Properties predicted by machine learning for real and hypothetical materials.

- Rh(100)/1L-BiOI: ML-r2SCAN+rVV10 with HSE06 band edges (remark: this method failed a lab check) electron injection barrier -0.4 eV